Values estimated by a neural network for possibly hypothetical materials (not calculations):

We ran ML-r2SCAN with HSE06 band edges on Ga on Nb's site in SrGa2Nb2S9 (Cmc21) (in the growth that favours it most) (remark: further charges may be stable) and found that its ΔH$_f$ (E$_F$ = E$_{VBM}$ + E$_g$/2) is 1.50 eV. When the Co_Mg defect in Ag2MgSiTe4 (I-42m) (in the growth limit that most favours this defect) is calculated with ML-r2SCAN+rVV10 with HSE06 band edges (remark: further charges may be stable), the ΔH$_f$ (E$_F$ = E$_{VBM}$ + E$_g$/2) is 0.84 eV. We ran an ML model of the study of a defect (r2SCAN, against HSE06's band edges) on a S$_\text{i}$ center in nickel metasilicate (P2$_1$/c, No. 14) (remark: further charges may be stable) and found that its energy of formation of the defect with the Fermi energy at the gap centre, in the growth limit that favours it is 5.12 eV. When a Sn$_\text{In}$ center in CdInPSe (R3m, No. 160) is calculated with an ML model of the study of a defect (r2SCAN+rVV10, against HSE06's band edges) (remark: further charges may be stable), the energy of formation of the defect with the Fermi energy at the gap centre, in the growth limit that favours it is -0.19 eV. When a Cl$_\text{S}$ center in barium trisulfide (Aea2, No. 41) (under the most favorable growth conditions for the defect) is calculated with ML-r2SCAN+rVV10 with HSE06 band edges (remark: further charges may be stable), the ΔH$_f$ (E$_F$ = E$_{VBM}$ + E$_g$/2) is 0.20 eV. When a V$_\text{Cl}$ center in CdCl$_8$Rb$_6$ (Fm$\bar{3}$m, No. 225) (under the most favorable growth conditions for the defect) is calculated with ML-r2SCAN with HSE06 band edges (remark: further charges may be stable), the ΔH$_f$ (E$_F$ = E$_{VBM}$ + E$_g$/2) is 0.51 eV. When a H$_\text{Te}$ center in beryllium telluride (P6$_3$mc, No. 186) (under the most favorable growth conditions for the defect) is calculated with ML-r2SCAN with HSE06 band edges (remark: further charges may be stable), the ΔH$_f$ (E$_F$ = E$_{VBM}$ + E$_g$/2) is 1.90 eV. When an As$_\text{Ge}$ center in triclinic CaGe$_2$O$_5$ (under the most favorable growth conditions for the defect) is calculated with ML-r2SCAN with HSE06 band edges (remark: further charges may be stable), the ΔH$_f$ (E$_F$ = E$_{VBM}$ + E$_g$/2) is 0.07 eV. When Cl on H's site in Cd(OH)Cl (R3m) (in the growth that favours it most) is calculated with ML-r2SCAN with HSE06 band edges (remark: further charges may be stable), the ΔH$_f$ (E$_F$ = E$_{VBM}$ + E$_g$/2) is 2.53 eV. When a Si$_\text{i}$ center in silicon arsenide (C2/m, No. 12) is calculated with an ML model of the study of a defect (r2SCAN+rVV10, against HSE06's band edges) (remark: further charges may be stable), the energy of formation of the defect with the Fermi energy at the gap centre, in the growth limit that favours it is 2.50 eV. We ran ML-r2SCAN with HSE06 band edges on La on Ba's site in Ba3(BO3)P (P63/mmc) (in the growth that favours it most) (remark: further charges may be stable) and found that its ΔH$_f$ (E$_F$ = E$_{VBM}$ + E$_g$/2) is -0.12 eV. When a Mg$_\text{Ga}$ center in silver thiogallate (I$\bar{4}$2d, No. 122) is calculated with an ML model of the study of a defect (r2SCAN+rVV10, against HSE06's band edges) (remark: further charges may be stable), the energy of formation of the defect with the Fermi energy at the gap centre, in the growth limit that favours it is 0.21 eV. When Ca on Sc's site in CaSc2O4 (Fd-3m) (in the growth that favours it most) is calculated with ML-r2SCAN with HSE06 band edges (remark: further charges may be stable), the ΔH$_f$ (E$_F$ = E$_{VBM}$ + E$_g$/2) is -0.11 eV. We ran ML-r2SCAN+rVV10 with HSE06 band edges on a Te$_\text{i}$ center in H$_2$S$_{10}$Sr$_9$Ta$_2$Te$_3$ (P2$_1$, No. 4) (under the most favorable growth conditions for the defect) (remark: further charges may be stable) and found that its ΔH$_f$ (E$_F$ = E$_{VBM}$ + E$_g$/2) is 1.84 eV. When Se on F's site in SrZnPF (P4/nmm) (in the growth that favours it most) is calculated with ML-r2SCAN with HSE06 band edges (remark: further charges may be stable), the ΔH$_f$ (E$_F$ = E$_{VBM}$ + E$_g$/2) is 3.22 eV. When Ag on Zn's site in ZnBe2Se3 (Fdd2) (in the growth that favours it most) is calculated with ML-r2SCAN with HSE06 band edges (remark: further charges may be stable), the ΔH$_f$ (E$_F$ = E$_{VBM}$ + E$_g$/2) is -0.09 eV. We ran an ML model of the study of a defect (r2SCAN, against HSE06's band edges, with one trapped carrier's self-interaction removed) on a N$_\text{O}$ center in LaO$_3$Sb (Pnma, No. 62) (remark: further charges may be stable) and found that its energy of formation of the defect with the Fermi energy at the gap centre, in the growth limit that favours it is 2.18 eV. We ran ML-r2SCAN with HSE06 band edges on a H$_\text{i}$ center in hafnia (P2$_1$/c, No. 14) (under the most favorable growth conditions for the defect) (remark: further charges may be stable) and found that its ΔH$_f$ (E$_F$ = E$_{VBM}$ + E$_g$/2) is 1.08 eV. When a Ti$_\text{Ge}$ center in BaGeS$_4$Ti (P2$_1$/m, No. 11) (under the most favorable growth conditions for the defect) is calculated with ML-r2SCAN+rVV10 with HSE06 band edges (remark: further charges may be stable), the ΔH$_f$ (E$_F$ = E$_{VBM}$ + E$_g$/2) is 1.42 eV. We ran ML-r2SCAN with HSE06 band edges on interstitial S in CoS (P42/mnm) (in the growth that favours it most) (remark: further charges may be stable) and found that its ΔH$_f$ (E$_F$ = E$_{VBM}$ + E$_g$/2) is 1.61 eV. When La on Y's site in YF3 (Pnma) is calculated with an ML model of the study of a defect (r2SCAN, against HSE06's band edges) (remark: further charges may be stable), the energy of formation of the defect with the Fermi energy at the gap centre, in the growth limit that favours it is 0.36 eV. We ran ML-r2SCAN with HSE06 band edges on a Sb$_\text{Ge}$ center in ordered Ge$_{0.4375}$Si$_{0.5625}$ (Pm, No. 6) (under the most favorable growth conditions for the defect) (remark: further charges may be stable) and found that its ΔH$_f$ (E$_F$ = E$_{VBM}$ + E$_g$/2) is 0.75 eV. When Tb vacancy in TbBiO3 (Pnma) (in the growth that favours it most) is calculated with ML-r2SCAN with HSE06 band edges (remark: further charges may be stable), the ΔH$_f$ (E$_F$ = E$_{VBM}$ + E$_g$/2) is -0.09 eV. We ran an ML model of the study of a defect (r2SCAN+rVV10, against HSE06's band edges) on Bi on Si's site in Mg2SiSnSb4 (Cc) (remark: further charges may be stable) and found that its energy of formation of the defect with the Fermi energy at the gap centre, in the growth limit that favours it is 1.20 eV.